Estimated by a model fitted to DFT

We ran ML-estimated HSE06 on the first-neighbour pair formed by the Sn-on-Hf substitution and an extra Co atom between lattice sites in monoclinic HfO2 [P21/c] (remark: shallow levels aren't counted) and found that its 0/-1 level relative to the VBM is 4.36 eV. When the V_Zr-V_Zr pair in HfZrO4 [Pc] (an ordered alloy) is calculated with ML-HSE06 (remark: shallow levels aren't counted), the -1/-2 charge-state transition energy above the VBM is 1.57 eV.